Estimates, from a fitted model

Table. ML-estimated band-gap energy [electronvolts].
PrTaZn₂O₆: 3.85
SiRuS: 1.21
SmGa3(AsO3)4: 3.99
Ag2Zn0.2Cd0.8SnSe4: 1.11
K₆Ta₀.₃₄Nb₃.₆₆S₂₅: 1.96
ordered ZnTe₀.₅Se₀.₅: 2.23
In₀.₈Ga₀.₂As₀.₆₂P₀.₃₈: 0.96
CuGa0.9In0.1S2: 2.33
BiSb₀.₈Nb₀.₂O₄: 3.03
Pb₀.₇Ba₀.₃Se: 1.17
Ho₅.₉₅La₀.₀₅WO₁₂: 3.61
DyAl₀.₂Fe₀.₈O₃: 2.20
BrH₄ClO₄: 4.80
Cu₂CdGeS₁.₃O₂.₇: 1.81
CuSe₃S: 1.30
Ga₀.₇Sb₁.₃Te₀.₀₆: 0.65
Ba₂.₈Sr₁.₂P₂Te: 1.45
Sr₀.₉₅Ti₀.₈₉Cu₀.₁₁O₃: 2.75
Zr₀.₀₅Hf₁.₉₅O₉P₂: 6.76
ZrNb₂.₉₇Bi₀.₀₃O₆: 0.88
Cl₆Sn₄Te: 2.57
Gd₄Cr₂Tl₂Te₉Se: 0.38
Y₂P₃BO₁₂ (P6₃/m): 7.94
Ba₀.₂Sr₁.₈V₂Se₃O₁₅: 2.81